Estimates for ideal, clean interfaces

According to ML-predicted r2SCAN+rVV10, C2/c SnNb2O6 (001) grown on R-3 ZnGeO3 (0001) has a work of separation of 0.79 J/m².